Ca3O9Y4 (space group No. 146) / ML-r²SCAN shifted to the HSE06 gap / onset of direct absorption at 10 per μm: 6.29 eV
F8Ga2LiRb (space group No. 148) / ML-r²SCAN+rVV10 shifted to the HSE06 gap / onset of direct absorption at 10 per μm: 9.03 eV
C15H11ClCaN3O4 (space group No. 2) / ML-r²SCAN+rVV10 shifted to the HSE06 gap / onset of direct absorption at 10 per μm: 4.03 eV
CoO8Pu3Zn (space group No. 5) / ML-r²SCAN+U shifted to the HSE06 gap / onset of direct absorption at 10 per μm: 2.68 eV
BaB4C2N2 (space group Cmce) / ML-r²SCAN shifted to the HSE06 gap / onset of direct absorption at 10 per μm: 2.17 eV
CaCl6PbRb2 (space group No. 7) / ML-r²SCAN shifted to the HSE06 gap with spin–orbit coupling / onset of direct absorption at 10 per μm: 4.64 eV
Ca3TiO5 (space group P4/nmm) / ML-r²SCAN+U shifted to the HSE06 gap / onset of direct absorption at 10 per μm: 5.68 eV
BO6Tb3 (space group No. 62) / ML-r²SCAN shifted to the HSE06 gap / onset of direct absorption at 10 per μm: 6.94 eV
AgO8W2Y (space group No. 13) / ML-r²SCAN shifted to the HSE06 gap / onset of direct absorption at 10 per μm: 4.17 eV
FGaI2 (space group No. 52) / ML-r²SCAN+rVV10 shifted to the HSE06 gap / onset of direct absorption at 10 per μm: 3.96 eV
O2P (space group No. 12) / ML-r²SCAN+rVV10 shifted to the HSE06 gap / onset of direct absorption at 10 per μm: 6.44 eV
As2CaO8Rb3 (space group No. 12) / ML-r²SCAN shifted to the HSE06 gap / onset of direct absorption at 10 per μm: 2.47 eV